Task: estimate the ML-r2SCAN+rVV10 with HSE06 band edges result for TaAs(001) (I41md)/Ag2SiS3(001) (P21/c) (remark: this method failed a lab check).
Answer: n-type Schottky barrier 0.8 eV

Task: estimate the ML-HSE06 hybrid DFT result for amorphous Ga30Se70 (remark: a learned potential made the glass).
Answer: estimated E_gap (excl. tail states) 2.0 eV